Machine-learning estimates, not calculations

With surrogate r2SCAN+rVV10, we obtain for a film of hexagonal Nb3Se4(10-10) on half-Heusler niobium iron antimonide (110) (remark: this method failed a lab check: work of separation) an ideal work of separation of 1.55 J/m2.
Calculations on a film of rhombohedral Y6WO12(01-12) on zircon-type yttrium orthovanadate (110) with surrogate r2SCAN+rVV10 yield an ideal work of separation of 1.68 J/m2.
With surrogate r2SCAN+rVV10, we obtain for a film of tetragonal Ba2Nb5O9(001) on tetragonal MnPd(101) an ideal work of separation of 1.6 J/m2.
With surrogate r2SCAN+rVV10, we obtain for P4/mbm V3B2(201) on P63/m Nb3S4(10-10) an ideal work of separation of 2.41 J/m2.
Calculations on titanium nitride (001) on a niobium carbide (110) substrate with surrogate r2SCAN+rVV10 (remark: this method has passed no lab check, and failed one on pairs that react) yield an ideal work of separation of 2.77 J/m2.
Calculations on Cmcm NiB(110) on Imma BaAg2(112) with surrogate r2SCAN+rVV10 yield an ideal work of separation of 2.21 J/m2.
With surrogate r2SCAN+rVV10, we obtain for aluminum(001) on a Sr-terminated strontium zirconate (101) substrate (remark: this method failed a lab check: a work of adhesion's change between two substrates) an ideal work of separation of 1.07 J/m2.
Calculations on P63/mmc V2AlC(0001) on R-3m RbTbSe2(0001) with surrogate r2SCAN+rVV10 (remark: this method failed a lab check: work of separation) yield an ideal work of separation of 0.55 J/m2.
With surrogate r2SCAN+rVV10, we obtain for a film of orthorhombic palladium diselenide (001) on defect chalcopyrite zinc indium selenide (001) an ideal work of separation of 0.48 J/m2.
With surrogate r2SCAN+rVV10, we obtain for a film of monoclinic CuAl(11-2) on cubic tin telluride (110) (remark: this method failed a lab check: work of separation) an ideal work of separation of 1.09 J/m2.
With surrogate r2SCAN+rVV10, we obtain for a film of hexagonal chromium aluminum carbide (10-10) on tetragonal CuAu(001) an ideal work of separation of 2.5 J/m2.
With surrogate r2SCAN+rVV10, we obtain for a film of hexagonal boron nitride (0001) on orthorhombic ruthenium diphosphide (001) an ideal work of separation of 0.46 J/m2.
With surrogate r2SCAN+rVV10, we obtain for aluminum(001) on a lanthanum indate (100) substrate (remark: this method failed a lab check: a work of adhesion's change between two substrates) an ideal work of separation of 1.87 J/m2.
Calculations on a film of tetragonal Sr2Nb5O9(001) on cubic lead telluride (100) with surrogate r2SCAN+rVV10 (remark: this method failed a lab check: work of separation) yield an ideal work of separation of 0.77 J/m2.
With surrogate r2SCAN+rVV10, we obtain for a film of ζ-Fe2N-type ditungsten carbide (101) on orthorhombic thallium(III) fluoride (010) (remark: this method failed a lab check: work of separation) an ideal work of separation of 4.65 J/m2.
Calculations on a film of cubic hafnium carbide (100) on orthorhombic zinc monoarsenide (010) with surrogate r2SCAN+rVV10 (remark: this method failed a lab check: work of separation) yield an ideal work of separation of 1.23 J/m2.